{"formula": "Cu6H9N5Pd", "sg": "P-1, no. 2", "xc": "ML-r²SCAN+rVV10", "formation enthalpy [eV atom⁻¹]": -0.03}
{"formula": "Ca2TaN3", "sg": "C2/c", "xc": "ML-r2SCAN", "remark": "without LO-TO splitting", "ω_max(Γ) [cm-1]": 884}
{"formula": "interface of KTaO3 with AgNbO3 grown on CaSnO3(001)", "xc": "an ML model of a dielectric-dependent hybrid + SOC", "remark": "this method failed a lab check", "valence band offset of KTaO3 with respect to AgNbO3 [eV]": -1.03}
{"formula": "Ir2NbB2", "sg": "Imm2, no. 44", "xc": "ML-r2SCAN", "bulk modulus [GPa]": 309}
{"formula": "Al2Co3Pd2 (110)", "sg": "Ibam, no. 72", "xc": "ML-r2SCAN", "work function Φ [eV]": 4.68}
{"formula": "interface of KNbO3 with K0.5Ag0.5Ta0.25Nb0.75O3 grown on BaTiO3(001)", "xc": "an ML model of a dielectric-dependent hybrid + SOC", "remark": "this method failed a lab check", "conduction band offset of K0.5Ag0.5Ta0.25Nb0.75O3 with respect to KNbO3 [eV]": 0.13}
{"formula": "strontium (Sr)", "sg": "Fm-3m, no. 225", "case": "dilute Si dopant", "xc": "ML-r2SCAN", "solution enthalpy referenced to the pure solute element [eV]": -0.21}
{"formula": "In2Pt9Sc", "sg": "P2/m, no. 10", "xc": "ML-r2SCAN", "G-modulus [GPa]": 72}
{"formula": "AlGaN2", "sg": "P3m1, no. 156", "case": "point defect In_{Ga}", "xc": "ML-r²SCAN with HSE06 band edges", "remark": "further charges may be stable", "donor level (+1/0) above Ev [eV]": 0.14}
{"formula": "Cu2Sb on AlGaAs2(001)", "xc": "ML-r²SCAN with HSE06 band edges", "remark": "this method failed a lab check", "Schottky barrier Φn [eV]": 1.01}
{"formula": "1L-GaTe supported on CoSi2(110)", "xc": "ML-r²SCAN+rVV10 with HSE06 band edges", "remark": "this method failed a lab check", "Schottky barrier Φn [eV]": 0.64}
{"formula": "Fm-3m LaSe(100) on Pnma GdScO3(100)", "xc": "ML-r²SCAN+rVV10", "remark": "this method failed a lab check", "separation work [J/m2]": 1.07}
{"formula": "Ga2Sc4Si3S15", "sg": "I422, no. 97", "xc": "ML-GW (G₀W₀@HSE06)", "estimated energy gap [eV]": 3.23}
{"formula": "YAg6Ga2", "sg": "P4/mmm", "case": "(103) surface", "xc": "ML-RPBE", "Ead of H using RPBE [eV]": 0.01}
{"formula": "Rh2LaSi2", "sg": "I4/mmm, no. 139", "xc": "ML-r2SCAN", "room-temperature resistivity [μΩ-cm]": 22.3}
{"formula": "crystalline Tc/a-HfSiO4, interfacial oxygen 4.5 nm⁻²", "xc": "ML-r2SCAN", "remark": "a learned potential made the glass", "work of separation W_sep without relaxation [J/m2]": 1.26}